Machine-learning estimates, not calculations

estimated HSE06 run on α-quartz SiO2, extra Cu atom between lattice sites as a nearest neighbour of K at an interstitial site finished: neutral-state association energy = 4.17 eV
ML-predicted HSE06 run on zinc-blende InP, nearest-neighbour configuration of As occupying one P site and substitutional Sr on the In site finished: binding energy (positive if they attract) (As_P(0) + Sr_In(-1) → As_P–Sr_In(-1)) = -0.03 eV
ML-estimated HSE06 run on wurtzite AlN (space group P63mc), Be_Al-Li_i complex finished: energy released by the reaction Be_Al(-1) + Li_i(+1) → Be_Al–Li_i(0) = 1.19 eV
ML-predicted HSE06 run on InGaZnO4 (space group P2/m), Zn_Ga-Co_i complex, an ordered alloy finished: energy released by the reaction Zn_Ga(-1) + Co_i(+2) → Zn_Ga–Co_i(+1) = 1.16 eV
ML-estimated HSE06 run on MgO (space group Fm-3m), B-on-Mg substitution in the first coordination shell of substitutional Sr on the Mg site finished: reaction energy gain for B_Mg(+1) + Sr_Mg(+1) → B_Mg–Sr_Mg(+2) = 0.69 eV
estimated HSE06 run on beta-Ga2O3, substitutional In on the Ga sublattice paired with interstitial N finished: energy released by the reaction In_Ga(0) + N_i(-1) → In_Ga–N_i(-1) = 0.08 eV
ML-estimated HSE06 run on cubic BN, single Sb atom replacing B as a nearest neighbour of the Ga-on-N substitution finished: binding energy (positive if they attract) (Ga_N(-2) + Sb_B(0) → Ga_N–Sb_B(-2)) = 2.22 eV
surrogate HSE06 run on HfZrO4 (space group Pc), P on Zr's site next to Zn on Zr's site, an ordered alloy finished: fixed-charge binding energy for P_Zr(-3) + Zn_Zr(-2) → P_Zr–Zn_Zr(-5) = -0.26 eV
surrogate HSE06 run on CuAu-I ordered InGaAs2 (space group P-4m2), P on As's site next to Sn on Ga's site, an ordered alloy finished: charge-neutral pair binding energy = 0.03 eV
ML-estimated HSE06 run on wurtzite ZnO (space group P63mc), 1NN complex of Cu at a site normally held by Zn with interstitial Cl finished: energy lowering upon pairing, Cu_Zn(0) + Cl_i(+1) → Cu_Zn–Cl_i(+1) = 0.41 eV
estimated HSE06 run on 4H-silicon carbide, pair made of vanadium substituting for silicon and chromium substituting for silicon finished: binding energy (positive if they attract) (Fermi level at the valence band's top) = -0.2 eV
ML-estimated HSE06 run on monoclinic HfO2 (space group P21/c), C_i-F_i pair finished: reaction energy gain for C_i(+2) + F_i(-1) → C_i–F_i(+1) = 1.48 eV
ML-estimated HSE06 run on wurtzite GaN, nearest-neighbor pair of a fluorine interstitial and yttrium at a gallium site finished: binding energy (Fermi level at mid-gap) = 0.76 eV
surrogate HSE06 run on β-Si3N4, C on the Si site next to a C interstitial finished: defect-pair binding energy for C_Si(0) + C_i(0) → C_Si–C_i(0) = 2.98 eV
ML-HSE06 run on zinc-blende GaAs, nearest-neighbour configuration of O occupying one As site and P substituting for As finished: pair binding energy at total charge +1 = 0.1 eV
ML-HSE06 run on alpha-Al2O3, vacant aluminum site paired with interstitial potassium finished: binding energy for v_Al(+1) + K_i(+1) → v_Al–K_i(+2) = 1.37 eV